Learned estimates of DFT results (not simulated directly).

According to ML-r2SCAN meta-GGA, the (001) AcZn2PN4 surface (I-42m, no. 121) has an ionization energy of 3.35 eV.